Estimated by a model fitted to DFT

zinc-blende CdTe [F-43m], Zr on the Cd site beside substitutional Be on the Cd sublattice / ML-predicted HSE06 / binding energy when E_F lies at the conduction band's bottom: 0.11 eV
rutile GeO2 [P42/mnm], W_Ge-Ni_i pair / ML-estimated HSE06 / binding energy (positive if they attract) (Fermi level at mid-gap): -0.75 eV
h-BN [P63/mmc], C_B-Lu_B pair / ML-HSE06 / complex binding energy for total charge -1: 1.31 eV
α-Al2O3, complex of strontium replacing an aluminum atom and a sodium interstitial / ML-predicted HSE06 / pair binding energy (Sr_Al(-1) + Na_i(+1) → Sr_Al–Na_i(0)): 0.66 eV
zinc-blende BAs, one I atom in place of a host As atom paired with the N interstitial at nearest-neighbour distance / estimated HSE06 / binding energy (positive if they attract) (between neutral defects): 1.87 eV
alpha-GaN, Lu_Ga substitutional defect and the Ga monovacancy side by side / ML-predicted HSE06 / charge-conserving binding energy for Lu_Ga(0) + v_Ga(+1) → Lu_Ga–v_Ga(+1): 0.38 eV
2H-MoS2, O replacing a S atom paired with S in place of one Mo atom / ML-predicted HSE06 / charge-neutral pair binding energy: 0.39 eV
cubic diamond (C), first-neighbour pair formed by an interstitial F atom and S on the C sublattice / estimated HSE06 / complex binding energy with E_F at the valence band's top: 2.75 eV
crystalline InGaZnO4, with Ga and Zn ordered in rows, extra, interstitial H atom beside a Mg atom occupying a Ga site / ML-estimated HSE06 / E_B (neutral): 3.2 eV
sinoite (Si2N2O), Be_Si-P_Si pair / ML-HSE06 / binding energy (positive if they attract) (Fermi level at the conduction band's bottom): -1.84 eV
hexagonal La2O3, Ni interstitial beside a N atom occupying an O site / surrogate HSE06 / binding energy (positive if they attract) (N_O(+1) + Ni_i(+2) → N_O–Ni_i(+3)): 0.45 eV
2H-AlN, Ca_Al-Be_i pair / estimated HSE06 / binding energy of the +1 complex: 1.87 eV
romarchite (SnO), nearest-neighbour configuration of Si occupying one Sn site and an extra F atom between lattice sites / surrogate HSE06 / binding energy with pair and constituents neutral: 0.37 eV
anatase TiO2 [I41/amd], arsenic on the oxygen site paired with a missing oxygen atom / ML-predicted HSE06 / energy released by the reaction As_O(+1) + v_O(+2) → As_O–v_O(+3): 0.43 eV
4H-SiC [P63mc], nearest-neighbor pair of a potassium interstitial and arsenic in place of one silicon atom / ML-HSE06 / binding energy (attraction positive) for As_Si(+1) + K_i(+1) → As_Si–K_i(+2): -0.44 eV
zinc-blende InP, single H interstitial next to one Ti atom in place of a host In atom / ML-predicted HSE06 / reaction energy gain for Ti_In(0) + H_i(+1) → Ti_In–H_i(+1): 0.29 eV